Machine-learning estimates, not calculations

surrogate r2SCAN+rVV10 run on orthorhombic NiSi(001)/hexagonal Hf(0001) stack finished: work of separation = 4.54 J/m^2
surrogate r2SCAN+rVV10 run on tetragonal ZnGa₂Te₄(100)/tetragonal BaHfN₂(001) stack finished: work of separation = 0.52 J/m^2
surrogate r2SCAN+rVV10 run on monoclinic Ni₃Sn₄(100)/monoclinic GdTaO₄(001) stack (remark: this method failed a lab check: work of separation) finished: work of separation = 1.19 J/m^2
surrogate r2SCAN+rVV10 run on orthorhombic Ti₃B₄(001)/cubic PdSb₂(110) stack finished: work of separation = 3.05 J/m^2
surrogate r2SCAN+rVV10 run on Al(111)/M′-fergusonite-structured YTaO₄(1̄11) interface (remark: this method failed a lab check: a work of adhesion's change between two substrates) finished: work of separation = 0.9 J/m^2
surrogate r2SCAN+rVV10 run on tetragonal Hf₂Si(211)/hexagonal Ru(101̄0) stack finished: work of separation = 5.43 J/m^2
surrogate r2SCAN+rVV10 run on cubic VIr₃(110)/rhombohedral RbLaS₂(0001) stack (remark: this method failed a lab check: work of separation) finished: work of separation = 0.42 J/m^2
surrogate r2SCAN+rVV10 run on hexagonal La₁₀Si₈O₃(101̄0)/tetragonal W₅Si₃(101) stack finished: work of separation = 3.09 J/m^2
surrogate r2SCAN+rVV10 run on Fm-3m HfN(100) on Pna21 MgSiN2(100) (remark: this method failed a lab check: work of separation) finished: work of separation = 2.17 J/m^2
surrogate r2SCAN+rVV10 run on R-3m GaGeTe(0001) on P4/n SrBr2(110) finished: work of separation = 0.18 J/m^2
surrogate r2SCAN+rVV10 run on tetragonal MnIr(110)/tetragonal CuBSe₂(103) stack (remark: this method failed a lab check: work of separation) finished: work of separation = 2.11 J/m^2
surrogate r2SCAN+rVV10 run on Al(001)/rhenium diboride-structured ReB₂(112̄0) interface (remark: this method has passed no lab check, and failed one on pairs that react) finished: work of separation = 3.81 J/m^2
surrogate r2SCAN+rVV10 run on Ta(110)/Si-terminated A15-structured V₃Si(111) interface (remark: this method has passed no lab check, and failed one on pairs that react) finished: work of separation = 4.66 J/m^2
surrogate r2SCAN+rVV10 run on cubic Au(100)/tetragonal V₅Si₃(101) stack finished: work of separation = 3.35 J/m^2
surrogate r2SCAN+rVV10 run on cubic Cu(111)/hexagonal Sr₃GaN₃(0001) stack (remark: this method failed a lab check: work of separation) finished: work of separation = 1.49 J/m^2
surrogate r2SCAN+rVV10 run on monoclinic Ta₂O₅(100)/rhombohedral MoS₂(0001) stack finished: work of separation = 0.39 J/m^2
surrogate r2SCAN+rVV10 run on hexagonal BaAg₅(112̄1)/cubic ScNi₂(111) stack finished: work of separation = 2.32 J/m^2
surrogate r2SCAN+rVV10 run on monoclinic LiTa₃O₈(110)/SiO₂(001) (P4₁2₁2) stack finished: work of separation = 1.93 J/m^2
surrogate r2SCAN+rVV10 run on Mo(110)/molybdite-structured MoO₃(100) interface (remark: this method failed a lab check: a work of adhesion's change between two substrates) finished: work of separation = 2.45 J/m^2
surrogate r2SCAN+rVV10 run on cubic SrO(100)/tetragonal ZnIn₂Se₄(001) stack finished: work of separation = 0.78 J/m^2
surrogate r2SCAN+rVV10 run on trigonal Co₂AlSi₂(0001)/orthorhombic YGe(010) stack finished: work of separation = 2.26 J/m^2
surrogate r2SCAN+rVV10 run on cubic LaN(100)/cubic BaF₂(111) stack finished: work of separation = 0.65 J/m^2
surrogate r2SCAN+rVV10 run on P42/mnm MoO2(001) on P4/nmm InBi(001) finished: work of separation = 1.04 J/m^2
surrogate r2SCAN+rVV10 run on tetragonal KGa₃(112)/tetragonal Cu₂CdSnTe₄(001) stack finished: work of separation = 0.83 J/m^2
surrogate r2SCAN+rVV10 run on cubic TmMg(100)/cubic NiAl(110) stack finished: work of separation = 2.83 J/m^2
surrogate r2SCAN+rVV10 run on Pb(111) on N-ended TaN(10−12) (tungsten carbide structure) (remark: this method has passed no lab check, and failed one on pairs that react) finished: work of separation = 0.98 J/m^2
surrogate r2SCAN+rVV10 run on orthorhombic NiGe(001)/cubic BeS(100) stack (remark: this method failed a lab check: work of separation) finished: work of separation = 0.88 J/m^2
surrogate r2SCAN+rVV10 run on I4/mmm Pt2Si(101) on Pm-3m TbHg(100) finished: work of separation = 3.55 J/m^2
surrogate r2SCAN+rVV10 run on cubic Cu(110)/trigonal Ti₃O(101̄0) stack finished: work of separation = 3.75 J/m^2
surrogate r2SCAN+rVV10 run on cubic TaC(100)/rhombohedral CuFeO₂(011̄2) stack (remark: this method failed a lab check: work of separation) finished: work of separation = 2.15 J/m^2
surrogate r2SCAN+rVV10 run on monoclinic MoO₂(010)/hexagonal WC(101̄0) stack finished: work of separation = 1.45 J/m^2
surrogate r2SCAN+rVV10 run on orthorhombic IrGe(001)/hexagonal Ta₂AlC(0001) stack finished: work of separation = 4.46 J/m^2